Approximate values from a learned model for possibly hypothetical materials (not first-principles results):

Formula & Theory & Remark & W$_{sep}$ [J m⁻²] \\
\hline
P-3m1 MgI2(0001) on Cc Ga2Se3(010) & ML-r²SCAN+rVV10 & this method failed a lab check & 0.18 \\